Estimated by a model fitted to DFT

film of cubic AuZn(111) on cubic SrPd2(100) by ML-predicted r2SCAN+rVV10 -> work of separation 2.6 J/m^2
film of hexagonal LiPd(0001) on cubic LaPt2(110) by ML-predicted r2SCAN+rVV10 -> work of separation 2.7 J/m^2
Fm-3m Cu(111) on P-3m1 La2O2Se(01-11) by ML-predicted r2SCAN+rVV10 (remark: this method failed a lab check: work of separation) -> work of separation 1 J/m^2
film of tetragonal TaO2(110) on bcc Cr(100) by ML-predicted r2SCAN+rVV10 -> work of separation 2.3 J/m^2
F-43m BP(111)A on P63/mmc YCuO2(11-20) by ML-predicted r2SCAN+rVV10 -> work of separation 1.7 J/m^2
I41md TaP(103) on Cmcm TaB(010) by ML-predicted r2SCAN+rVV10 -> work of separation 4.9 J/m^2
Ag(001) on SrSnO3(001) (orthorhombic perovskite structure) by ML-predicted r2SCAN+rVV10 (remark: this method failed a lab check: a work of adhesion's change between two substrates) -> work of separation 1.2 J/m^2
film of hexagonal Hf5Si3(0001) on orthorhombic HfSi(001) by ML-predicted r2SCAN+rVV10 -> work of separation 3.7 J/m^2
film of α-Pt2Si(100) on cubic RuAl(100) by ML-predicted r2SCAN+rVV10 -> work of separation 4.1 J/m^2
film of cubic Pd3Sn(110) on tetragonal AgIn5Se8(001) by ML-predicted r2SCAN+rVV10 (remark: this method failed a lab check: work of separation) -> work of separation 1.5 J/m^2
film of CsCl-type ThTe(111) on trigonal CaO2H2(0001) by ML-predicted r2SCAN+rVV10 (remark: this method failed a lab check: work of separation) -> work of separation 0.8 J/m^2
film of cubic Ir3Ge7(110) on cubic MgPd(110) by ML-predicted r2SCAN+rVV10 -> work of separation 2.4 J/m^2
I41/amd WB(001) on Fm-3m CoSi2(110) by ML-predicted r2SCAN+rVV10 -> work of separation 4 J/m^2
film of rhombohedral NiS(11-20) on C40 TaGe2(10-10) by ML-predicted r2SCAN+rVV10 -> work of separation 2.2 J/m^2
film of trigonal SrSb2O6(10-12) on scheelite-type CaZnF4(001) by ML-predicted r2SCAN+rVV10 -> work of separation 1.2 J/m^2
I41/amd MoB(001) on P63/mcm Ti5Si3(10-10) by ML-predicted r2SCAN+rVV10 -> work of separation 4.6 J/m^2
film of cubic AcH2(111) on hcp Lu(0001) by ML-predicted r2SCAN+rVV10 -> work of separation 1.8 J/m^2
film of fcc Al(110) on orthorhombic SrZrO3(001) by ML-predicted r2SCAN+rVV10 (remark: this method failed a lab check: work of separation) -> work of separation 1.7 J/m^2
film of α-Pt2Si(101) on η′-Cu6Sn5(100) by ML-predicted r2SCAN+rVV10 -> work of separation 2.1 J/m^2
film of orthorhombic Sc2Se3(001) on cubic Rb2Se(110) by ML-predicted r2SCAN+rVV10 -> work of separation 0.7 J/m^2
I4/mmm Rb2CaH4(001) on Pmc21 ScAlN2(010) [wurtzite (10-10)] by ML-predicted r2SCAN+rVV10 -> work of separation 0.7 J/m^2
I4/mcm Zr2Si(001) on Fd-3m ZrW2(111) by ML-predicted r2SCAN+rVV10 -> work of separation 4.8 J/m^2
film of hexagonal WN(0001) on hexagonal TaB2(10-11) by ML-predicted r2SCAN+rVV10 -> work of separation 4.9 J/m^2
Fm-3m ThP(100) on I41/amd YSi2(001) by ML-predicted r2SCAN+rVV10 -> work of separation 1.6 J/m^2